Neural-network predictions.

* HgCa4O5 (space group C2/m): ML-r²SCAN static dielectric constant κ 18.2
* CaSrSi4O4N4 (space group P1): ML-r²SCAN static dielectric constant κ 11.1
* Ba3B3O4(OH)4·2H2O (space group Cmc21): ML-r²SCAN static dielectric constant κ 9.3
* C3H3MnLiO6 (space group P213): ML-r2SCAN+U+rVV10 and HSE06 static dielectric constant κ 4.54